# Machine-learning estimates for possibly hypothetical materials

Within ML-r2SCAN+rVV10, KLi<sub>2</sub>AcBi<sub>2</sub> [#164] is found to have an elastic shear modulus of 21.6 GPa.

Within ML-r2SCAN+rVV10, ZnMnIn<sub>4</sub>Se<sub>8</sub>(110) surface [#81] is found to have an ionization energy of 5.79 eV.

Within ML-PBEsol, Sr<sub>2</sub>NiPd<sub>2</sub> [#71] is found to have an elastic shear modulus of 26.3 GPa.

melt-quenched amorphous In<sub>2</sub>O<sub>3</sub>-SiO<sub>2</sub>-ZnO (molar ratio 46:27.7:26.3) was studied in ML-r2SCAN+rVV10 (remark: a learned potential made the glass), where its density ρ equals 5.85 g/cm³.

Within ML-G0W0 with spin-orbit coupling, Th<sub>10</sub>Ge<sub>5</sub>TiO<sub>32</sub> [#3] is found to have an estimated band gap E<sub>g</sub> of 6.07 eV.

the interface of Mg<sub>0.75</sub>Zn<sub>0.25</sub>Se with Ge<sub>0.15625</sub>Si<sub>0.84375</sub> (substrate: Ge(110)) was studied in ML-HSE06+SOC (remark: this method failed a lab check), where its valence-band offset (Zn<sub>0.25</sub>Mg<sub>0.75</sub>Se minus Si<sub>0.84375</sub>Ge<sub>0.15625</sub>) equals -1.61 eV.

Within ML-HSE06+SOC, the interface of AlN with GaAs (substrate: GaN(0001)) (remark: this method failed a lab check) is found to have a conduction-band offset (GaAs minus AlN) of -1.21 eV.

Within ML-r2SCAN, SiCo in contact with amorphous HfO<sub>2</sub> (remark: a learned potential made the glass) is found to have an ideal work of separation with unrelaxed surfaces of 1.55 J m-2.